Machine-learning estimates for materials that may not exist (not simulated directly):

Crystal & Symmetry & System & Theory & c-axis phonon thermal conductivity kph [W/(m·K)] \\
\hline
tetragonal Rb4Ce3PuSe8 & P4bm & at a temperature of 300 K & ML-r2SCAN+rVV10 & 1.20 \\
rhombohedral YOF & R-3m & at a temperature of 300 K & ML-r2SCAN meta-GGA & 5.6 \\
AgPbF6 & P-4m2 & at 300 K & ML-r2SCAN meta-GGA & 1.77 \\
trigonal BaWRhO6 & P312 & at a temperature of 300 K & ML-r2SCAN+U & 1.87 \\
rhombohedral La4Tl2CuAgTe4Se4 & R3m & at a temperature of 300 K & ML-r2SCAN+rVV10 & 0.38 \\
trigonal Sr3SeO2 & P-3m1 & at a temperature of 300 K & ML-r2SCAN+rVV10 & 4.5 \\
monoclinic Cs8GdYI3Br11 & C2 & at a temperature of 300 K & ML-r2SCAN+rVV10 & 0.310 \\
BaCdO2 & Pnma & at 300 K & ML-r2SCAN meta-GGA & 3.23 \\
AgMgGaTe3 & Cm & at 300 K & ML-r2SCAN+rVV10 & 1.86 \\
La3MgGaSe7 & P63 & at 300 K & ML-r2SCAN+rVV10 & 1.80 \\
KTl6In7S14 & R-3 & at 300 K & ML-r2SCAN meta-GGA & 0.58 \\
orthorhombic NaCrTiO4 & Imma & at a temperature of 300 K & ML-r2SCAN+U & 7.3 \\